Machine-learning estimates, not calculations

1. film of bcc Nb(100) on X1-La2SiO5(010): ML-predicted r²SCAN+rVV10 (remark: this method failed a lab check: work of separation) work of separation W_sep 1.39 J/m2
2. film of tetragonal CoPt(101) on TiO2(112) [I41/amd]: ML-predicted r²SCAN+rVV10 (remark: this method failed a lab check: work of separation) work of separation W_sep 0.8 J/m2
3. film of antiperovskite Ti3InN(100) on cubic GaAs(100): ML-predicted r²SCAN+rVV10 (remark: this method failed a lab check: work of separation) work of separation W_sep 3 J/m2
4. film of cubic Nb3Al2C(110) on tetragonal PtS(101): ML-predicted r²SCAN+rVV10 (remark: this method failed a lab check: work of separation) work of separation W_sep 3.4 J/m2
5. P63/mmc V2AlC(0001) on Pm-3m KMnF3(100): ML-predicted r²SCAN+rVV10 (remark: this method failed a lab check: work of separation) work of separation W_sep 2.26 J/m2
6. P-6m2 NbN(10-12) on F-43m InP(100): ML-predicted r²SCAN+rVV10 (remark: this method failed a lab check: work of separation) work of separation W_sep 3.22 J/m2
7. film of 1T-PdTe2(0001) on hexagonal Zr(10-10): ML-predicted r²SCAN+rVV10 work of separation W_sep 2.94 J/m2
8. film of tetragonal Zr2Ni(101) on rhombohedral KPrO2(10-14): ML-predicted r²SCAN+rVV10 (remark: this method failed a lab check: work of separation) work of separation W_sep 1.13 J/m2
9. film of hexagonal SrPd5(10-10) on MoSi2-type TaNi2(001): ML-predicted r²SCAN+rVV10 work of separation W_sep 4.23 J/m2
10. film of tetragonal Zr2Si(101) on rhombohedral As(0001): ML-predicted r²SCAN+rVV10 work of separation W_sep 2.35 J/m2
11. Pnma Co2Si(100) on C2/m NbSb2(20-1): ML-predicted r²SCAN+rVV10 work of separation W_sep 3.43 J/m2
12. film of hexagonal Nb3Te4(10-10) on C15 YRh2(110): ML-predicted r²SCAN+rVV10 work of separation W_sep 2.27 J/m2
13. Fm-3m NbC(100) on Pmc21 AlGaN2(010) [wurtzite (10-10)]: ML-predicted r²SCAN+rVV10 (remark: this method failed a lab check: work of separation) work of separation W_sep 1.55 J/m2
14. film of β-Mg2Si(110) on trirutile ZnSb2O6(100): ML-predicted r²SCAN+rVV10 work of separation W_sep 2.85 J/m2
15. I41md TaAs(001) on I-4 ZnGa2Se4(100): ML-predicted r²SCAN+rVV10 (remark: this method failed a lab check: work of separation) work of separation W_sep 1.23 J/m2
16. film of orthorhombic YSi(001) on cubic ZnSe(111)A: ML-predicted r²SCAN+rVV10 (remark: this method failed a lab check: work of separation) work of separation W_sep 1.25 J/m2
17. Cu3Au(111)/Ta2B(101) (CuAl2 type): ML-predicted r²SCAN+rVV10 (remark: this method has passed no lab check, and failed one on pairs that react) work of separation W_sep 3.98 J/m2
18. film of body-centered tetragonal In(001) on cubic TiC(100): ML-predicted r²SCAN+rVV10 work of separation W_sep 1.6 J/m2
19. film of MAX-phase Zr2InN(0001) on hexagonal Zn(0001): ML-predicted r²SCAN+rVV10 work of separation W_sep 3.14 J/m2
20. Ta(110)/Li-terminated LiAlO2(101) (γ-LiAlO2 type): ML-predicted r²SCAN+rVV10 (remark: this method failed a lab check: a work of adhesion's change between two substrates) work of separation W_sep 1.16 J/m2
21. film of C40 NbGe2(0001) on cubic CaO(100): ML-predicted r²SCAN+rVV10 (remark: this method failed a lab check: work of separation) work of separation W_sep 0.97 J/m2
22. film of CrB-type NiB(010) on pyrochlore Bi2Ru2O7(100): ML-predicted r²SCAN+rVV10 work of separation W_sep 1.2 J/m2
23. film of fcc Pb(111) on rhombohedral KSmS2(10-14): ML-predicted r²SCAN+rVV10 (remark: this method failed a lab check: work of separation) work of separation W_sep 0.47 J/m2
24. Cmcm YSi(111) on P3121 Te(10-10): ML-predicted r²SCAN+rVV10 (remark: this method failed a lab check: work of separation) work of separation W_sep 1.41 J/m2